These calculated values have been blurred a little, so none is exact

- NiSi2 [Fm-3m], vacancy-mediated Mo diffusion, fluorite-type, on Ni's site, paired with a vacancy of Ni: approximate r2SCAN (remark: In r2SCAN the search met a form with two or more host atoms on other elements' sites, 2.7 eV under the path's top; The r2SCAN search in 96 sites also met a path whose top is at only about 2.5 eV) long-range migration barrier (in all three dimensions) 3.66 eV
- LaAlO3, interstitial Cr carrying total charge +2, rhombohedral, unpaired electrons: 4: approximate r2SCAN kinetic barrier to long-range diffusion (in all three dimensions) 1.92 eV
- ZrSiO4 [I41/amd], interstitial Au diffusion, zircon-type, charge -1: approximate r2SCAN migration enthalpy (along [0 0 1]) 0.19 eV